Estimates, from a fitted model

# ML-estimated melting point [K]; ML-estimated highest zone-centre phonon frequency [wavenumbers]; ML-estimated compression modulus [GPa]
IrAu, 1760, 168, 250
NbCo, 1719, 285, 221
Fe3Bi2Te2, 964, 233, 38.9
SrSn3, 940, 148, 40.4
Pd2CoAs (I4/mmm), 1282, 238, 162
Ho2Sb, 2226, 167, 69
Rb0.2K0.8I (#225), 888, 109, 11.8
Tb8Sb2S15, 1617, 347, 70